Machine-learning estimates, not calculations

A chlorine interstitial adjacent to silicon replacing nitrogen in gallium nitride (GaN) was studied in ML-predicted HSE06, where its pair binding energy (> 0 is attractive) for neutral defects equals 2.47 eV.
Zirconium replacing silicon adjacent to chlorine replacing carbon in 3C-silicon carbide (F-43m) was studied in surrogate HSE06, where its pair binding energy (> 0 is attractive) for Fermi level at the conduction band minimum equals 0.77 eV.
A zirconium vacancy defect adjacent to an oxygen vacancy defect in m-zirconia was studied in ML-estimated HSE06, where its pair binding energy (> 0 is attractive) for Fermi level at the host's own trapped hole's level equals 1.03 eV.
Within ML-estimated HSE06, Ga on Si's site next to Hf on Si's site in beta-Si3N4 (P63/m) is found to have a pair binding energy (> 0 is attractive) for (Ga_Si–Hf_Si)⁻ formed from Ga_Si⁻ + Hf_Si⁰ of -0.03 eV.
Titanium-vacancy-assisted migration of titanium-site zinc in anatase titanium dioxide (charge state -6) was studied in ML-estimated HSE06, where its migration barrier equals 2.11 eV.
Within ML-predicted HSE06, scandium replacing strontium adjacent to iron replacing titanium in tetragonal strontium titanate (I4/mcm) is found to have a pair binding energy (> 0 is attractive) for neutral defects of 2.52 eV.
Within ML-estimated r²SCAN, nitrogen-vacancy-assisted migration of nitrogen-site silicon in aluminum nitride (AlN) (charge state 0) is found to have a migration barrier of 5.06 eV.
Niobium replacing gallium adjacent to germanium replacing gallium in gallium arsenide (GaAs) was studied in ML-HSE06, where its pair binding energy (> 0 is attractive) for Fermi level in the middle of the gap equals 0.01 eV.
Within ML-estimated HSE06, zinc on the gallium site adjacent to titanium replacing indium in IGZO (InGaZnO₄) (P2/m) (an ordered alloy) is found to have a pair binding energy (> 0 is attractive) for Fermi level at the valence band maximum of 0.07 eV.
Within surrogate HSE06, Be on Hf's site next to interstitial H in monoclinic HfO2 (P21/c) is found to have a pair binding energy (> 0 is attractive) for neutral defects of 5.19 eV.
O on S's site next to interstitial N in zinc-blende ZnS (F-43m) was studied in ML-predicted HSE06, where its pair binding energy (> 0 is attractive) for neutral defects equals 0.76 eV.
Within estimated HSE06, yttrium interstitial migration in α-quartz silica (charge state +3) is found to have a migration barrier of 0.58 eV.
Within surrogate HSE06, Mg on Al's site next to Te on O's site in alpha-Al2O3 (R-3c) (remark: shallow levels aren't counted) is found to have a (0/-) level's depth below the conduction band minimum of 5.26 eV.
Zirconium replacing boron adjacent to sulfur replacing nitrogen in c-boron nitride was studied in surrogate HSE06, where its pair binding energy (> 0 is attractive) for (S_N–Zr_B)⁺ formed from S_N⁺ + Zr_B⁰ equals 0.18 eV.
Within surrogate HSE06, a potassium interstitial adjacent to a copper interstitial in silicon (Si) (remark: shallow levels aren't counted) is found to have a (+/0) level's depth below the conduction band minimum of 0.14 eV.
Within ML-predicted r²SCAN, Si migration by the interstitial mechanism in CaF2 (Fm-3m) (fluorite-type, charge +2) is found to have a migration barrier of 1.55 eV.